Surrogate-model predictions

CdTe in F-43m, S migration by the interstitial mechanism, zinc-blende, charge 0 by ML-HSE06 -> migration enthalpy 0.65 eV
monoclinic Ga2O3, complex of substitutional La on the Ga site and one Al atom in place of a host Ga atom at nearest-neighbour separation by surrogate HSE06 -> binding energy (positive if they attract) (Al_Ga(0) + La_Ga(+1) → Al_Ga–La_Ga(+1)) 0.11 eV
ordered crystalline IGZO in P2/m, interstitial vanadium diffusion, q=+1 by ML-HSE -> migration barrier 0.9 eV
bulk 2H-MoS2, vacant Mo site with Zr at a site normally held by Mo as its nearest neighbour by surrogate HSE06 -> binding energy of the -2 complex 0.75 eV
monoclinic ZrO2, nearest-neighbour pair of the N interstitial and the Ti_Zr substitutional defect by estimated HSE06 -> binding energy of the pair in charge state -2 0.42 eV
monoclinic HfO2 in P21/c, Be on Hf's site next to Mo on Hf's site by estimated HSE06 (remark: shallow levels aren't counted) -> location of ε(-1/-2) above the valence band edge 3.81 eV
zinc-blende GaAs, S_i carrying total charge -2 by ML-predicted r2SCAN -> migration enthalpy 1.11 eV
rock-salt MgO, Ge_Mg + V_Mg complex carrying total charge 0 by ML-estimated r2SCAN -> energy barrier for diffusion (excluding formation) 2.65 eV
wurtzite AlN in P63mc, In on Al's site next to Ti on Al's site by ML-HSE06 (remark: shallow levels aren't counted) -> transition level above valence band (0/-1) 4.9 eV
SnO in P4/nmm, migration of interstitial Mn, tetragonal, charge +2 by ML-predicted HSE06 -> energy barrier for diffusion (excluding formation) 0.65 eV
rutile TiO2, interstitial Co with a single Al atom replacing Ti as its nearest neighbour by ML-estimated HSE06 -> binding energy (positive if they attract) (between neutral defects) 3.06 eV
wurtzite ZnO, nearest-neighbour configuration of an interstitial Fe atom and one B atom in place of a host Zn atom by ML-estimated HSE06 -> defect-pair binding energy for B_Zn(+1) + Fe_i(+2) → B_Zn–Fe_i(+3) -0.09 eV
rutile GeO2 in P42/mnm, W on the Ge site paired with a H interstitial by ML-predicted HSE06 -> complex binding energy, W_Ge(+2) + H_i(+1) → W_Ge–H_i(+3) -0.6 eV
wurtzite GaN, Hf_Ga-Cl_i pair by ML-estimated HSE06 -> defect-pair binding energy for Hf_Ga(+1) + Cl_i(0) → Hf_Ga–Cl_i(+1) 0.47 eV
hexagonal La2O3 in P-3m1, Se_O-Si_La complex by ML-estimated HSE06 -> binding energy for Se_O(0) + Si_La(+1) → Se_O–Si_La(+1) 1.14 eV
4H-SiC, complex of a missing C atom and a Mn_i interstitial by estimated HSE06 -> fixed-charge binding energy for v_C(0) + Mn_i(0) → v_C–Mn_i(0) 3.48 eV
zinc-blende InP in F-43m, As on In's site next to Mo on In's site by ML-HSE06 (remark: shallow levels aren't counted) -> +3/+2 thermodynamic level below the CBM 1.02 eV
2H-WS2 in P63/mmc, Y substituting for W in the first coordination shell of an interstitial Cl atom by ML-HSE06 -> binding energy of the complex formed via Y_W(-1) + Cl_i(+1) → Y_W–Cl_i(0) 1.23 eV
α-Al2O3, As on O's site next to interstitial Mn by surrogate HSE06 -> pair binding energy at total charge 0 1.4 eV
rhombohedral LaAlO3, Cl on O's site next to interstitial Co by surrogate HSE06 -> binding energy of the +1 complex 0.21 eV
diamond cubic Si in Fd-3m, nearest-neighbor pair of a Cu_i interstitial and selenium at a silicon site by ML-estimated HSE06 (remark: shallow levels aren't counted) -> thermodynamic charge transition level (+2/+1) from the valence band 0.11 eV
zinc-blende ZnSe in F-43m, first-neighbour pair formed by an extra F atom between lattice sites and one C atom in an interstitial position by estimated HSE06 (remark: shallow levels aren't counted) -> 0/-1 thermodynamic level (from VBM) 1.21 eV
orthorhombic Si2N2O, P occupying one Si site adjacent to an interstitial Mn atom by ML-predicted HSE06 -> fixed-charge binding energy (q = 0) 2.58 eV
α-quartz SiO2 in P3221, Fe_i-O_i pair by ML-predicted HSE06 (remark: shallow levels aren't counted) -> transition level below conduction band (0/-1) 3.11 eV